However they are worded, all statements below give machine-learned estimates of the named method's results, not calculations or measurements. Some random noise has been added.

The value we adopt for the ML-estimated r2SCAN meta-GGA best-site segregation energy (interface minus semiconductor interior) of arsenic on the Si sublattice at the buried interface of Nb3Pt (relaxed from COD 1538015)-covered Si(110) (remark: an idealized interface) is about -0.73 eV.
Checked the ML-estimated r2SCAN meta-GGA segregation energy (energy change on moving the dopant from inside the semiconductor to its most stable interface site) for the fluorine interstitial in the interfacial region of Y3Ge5 (AlB2 type with ordered vacancies)/Si(111) (remark: an idealized interface) and got -3.32 eV.
Modelling the GdSi/Si(110) heterointerface hosting magnesium on a host lattice site (remark: an idealized interface) with ML-estimated r2SCAN meta-GGA, one finds that the interface segregation energy (lowest-energy interface site minus semiconductor bulk site) is -3.31 eV.
The ML-estimated r2SCAN meta-GGA result for the minimum segregation energy (interface minus semiconductor interior, at the most favourable site) of Lu5Si3 on Ge(001) with substitutional selenium on the Ge site at the interface (remark: an idealized interface) is -3.5 eV.
The ML-estimated r2SCAN meta-GGA interfacial dopant segregation energy for the Mo_i defect in the interfacial region of amorphous Nb2O5/Si(001) (remark: an idealized interface; a learned potential made the glass) is -0.78 eV.
With the ML-estimated r2SCAN meta-GGA functional, the interfacial segregation energy for aluminum on a host lattice site at an interface site in the Er5Si3/SiGe(001) stack (remark: an idealized interface) works out to -1.3 eV.
Question: For the Sb/Si(001) interface with scandium at an interstitial site (remark: an idealized interface), what is the bulk-to-interface transfer energy (dopant energy at the best interface site minus that in the semiconductor) in ML-estimated r2SCAN meta-GGA? Answer: about -1.89 eV.
In the ML-estimated r2SCAN meta-GGA description of an interstitial nitrogen atom at the interface that Si(001) forms with ScP (remark: an idealized interface), the interfacial dopant segregation energy is -1.9 eV.
The interfacial segregation energy (energy at the preferred interface site, taking the semiconductor interior as zero) for a single tellurium atom replacing Si at an interface site in the Nb/SiGe(001) stack (remark: an idealized interface), according to ML-estimated r2SCAN meta-GGA, is about -2.37 eV.
For the Ti/Si(110) interface with the phosphorus-on-Si substitution (remark: an idealized interface), the dopant segregation energy (best interface site relative to the semiconductor interior, negative if the interface is preferred) expected from ML-estimated r2SCAN meta-GGA is -0.9 eV.
Property: interfacial dopant segregation energy; system: an interstitial silver atom located at the SiGe(001)/amorphous Hf0.9Si0.1O1.45N0.36 boundary (remark: an idealized interface; a learned potential made the glass); ML-estimated r2SCAN meta-GGA value: -1.73 eV.
ML-estimated r2SCAN meta-GGA predicts the interface segregation energy (referenced to the dopant inside the semiconductor, negative if the best interface site attracts it) for interstitial copper at the interface between Nb and Si(110) (remark: an idealized interface) to be -1.9 eV.
Applied to the La3In/SiGe(110) interface with the Sb_Si substitutional defect (remark: an idealized interface), ML-estimated r2SCAN meta-GGA gives the segregation energy (minimum dopant energy over interface sites minus its energy within the semiconductor) as -1.4 eV.
